Estimated by a model fitted to DFT

At the ML-predicted DFT-HSE06 level, the complex formed by substitutional Si and substitutional vanadium in diamond (C) (remark: shallow levels aren't counted) shows a (0/1-) CTL above the VBM of 3.92 eV.

At the ML-estimated DFT-HSE06 level, the complex formed by Cd-site Ca and Cd-site Hf (CaCd–HfCd) in CdTe (remark: shallow levels aren't counted) shows a (2+/0) CTL above the VBM of 1.5 eV.

According to ML-DFT-HSE06, the complex formed by Y-site Be and O-site P (BeY–PO) in cubic Y₂O₃ (remark: shallow levels aren't counted) has a (1-/2-) CTL above the VBM of 3.33 eV.

At the surrogate DFT-HSE06 level, the complex formed by a C interstitial and interstitial Zr (Cᵢ–Zrᵢ) in baddeleyite (ZrO₂) (remark: shallow levels aren't counted) shows a (4+/2+) CTL above the VBM of 2.37 eV.